AcH2 (111) on top of AlAs (110) by ML-r²SCAN+rVV10 with HSE06 band edges (remark: this method failed a lab check) => E_c − E_F at the interface 0.6 eV
Ti3FeAl2O (No. 227), aluminum–iron anti-site defect pair, charge: 0 by ML-DFT (r2SCAN) => ΔE for site exchange of a nearby atom pair 0.7 eV
Zn0.25Cd0.75Se/In0.1875Al0.625Ga0.1875As0.6875Sb0.3125 heterojunction grown on InP(001) by ML-HSE06 + spin-orbit coupling (remark: this method failed a lab check) => band offset CBM(second layer) − CBM(first layer) 0.9 eV
Na2Nb2SeS3 (No. 156), Nb antisite on the Se site (Nb_Se) by ML-hybrid DFT (HSE06) (remark: further charges may be stable) => transition level ε(0/+) measured from the VBM 0.2 eV
Ca16CrSi7O32 (No. 1) by ML-DFT (r2SCAN) => high-frequency relative permittivity 3.1
stack of two NaCl(H2O)2 monolayers by ML-r²SCAN+rVV10 (remark: this method failed a lab check) => ideal work of separation 0.44 J/m²
(Lu,Sc)O_x-inserted amorphous SiO2/HfO2 (inserted cations: 75% Lu, 25% Sc) by ML-DFT (r2SCAN) (remark: a learned potential made the glass; this method failed a lab check; the HfO2 is largely crystalline) => V_th shift -0.22 V
TlRbHg2F8 (Pmmm) by ML-hybrid DFT (HSE06) => predicted E_g 3.1 eV
1L PtSe2 on a TaSe2 electrode by ML-r²SCAN+rVV10 with HSE06 band edges (remark: this method failed a lab check) => E_c − E_F at the interface 1.3 eV
amorphous Si64Ga36 oxynitride with 32% N by ML-r²SCAN with HSE06's shift (remark: a learned potential made the glass; this method failed a lab check) => predicted optical band gap (Tauc) 4.4 eV
HfN/O-terminated diamond (111) interface by ML-r²SCAN with HSE06 band edges (remark: this method failed a lab check) => E_c − E_F at the interface 3.9 eV
CsNbO3 (cesium niobate) (No. 148), vacancy on the Nb sublattice (V_Nb) by ML-hybrid DFT (HSE06) (remark: further charges may be stable) => transition level ε(−/0) measured from the VBM 2.1 eV
Pt (001)/TaN (10−10) (tungsten carbide type) interface by ML-r²SCAN+rVV10 (remark: this method failed a lab check) => work of separation W_sep 2.8 J/m²
Eu3IrO7 (No. 63) by ML-DFT (r2SCAN) => K_0 140 GPa
BaMg6Si2Sb2 (No. 139) by ML-hybrid DFT (HSE06) => predicted E_g 0.5 eV
monolayer MoTe2 on AuAl2(111) by ML-r²SCAN+rVV10 with HSE06 band edges (remark: this method failed a lab check) => E_c − E_F at the interface 0.5 eV
ZnSiAs2 (110) on W2C (010), fit 2 by ML-r²SCAN+rVV10 (remark: this method failed a lab check) => work of separation W_sep 2.8 J/m²
Ti4FeIr4 (No. 121) by ML-DFT (r2SCAN) => K_0 223 GPa
(101)-oriented Y5As4Te surface (No. 71) by ML-r²SCAN+rVV10 => surface energy 1.0 J/m²
Y2C/Si (110) interface by ML-r²SCAN with HSE06 band edges (remark: this method failed a lab check) => E_c − E_F at the interface 0.4 eV
crystalline OsPd electrode on HfO2 by ML-DFT (r2SCAN) (remark: a learned potential made the glass) => unrelaxed work of separation 1.5 J/m²
monolayer GaTe on Pd(111) by ML-r²SCAN+rVV10 => unrelaxed work of separation W_sep 1.4 J/m²
CsNbW2Se6 (No. 189) by ML-r²SCAN+rVV10 and PBEsol+U => static dielectric constant 11
Cs2HgI2Br2 (No. 11) by ML-r²SCAN+rVV10 => CBM effective mass 0.6 mₑ
SiSrON glass (28.1 at.% Si, 9.9 at.% Sr, 54 at.% O and 8.1 at.% N) by an ML model of a learned potential => density (d) 3.0 g/cc
ScNiSb (F-43m), interstitial H by ML-hybrid DFT (HSE06) (remark: further charges may be stable) => transition level ε(−/0) measured from the VBM 0.3 eV
KBaPuO4 (No. 107) by ML-hybrid DFT (HSE06) => predicted E_g 2.9 eV
SrCd11Hg4Se16 (No. 121) by ML-hybrid DFT (HSE06) => predicted E_g 1.2 eV
non-crystalline Ni-Zr-B (31 at.% Zr and 5 at.% B, balance Ni) by ML-DFT (r2SCAN) (remark: a learned potential made the glass) => formation energy relative to the pure elements -0.3 eV per atom
Cmcm VB(010) on Pbca ZnSb(010) by ML-r²SCAN+rVV10 with HSE06 band edges (remark: this method failed a lab check) => E_c − E_F at the interface 0.5 eV
(111)-oriented CaSmMgNbO6 surface (No. 7) by ML-DFT (r2SCAN) (remark: 4f levels left out) => IP 6.3 eV
amorphous La38Te62 by ML-r²SCAN+rVV10 (remark: a learned potential made the glass) => Young's modulus (Y) 37 GPa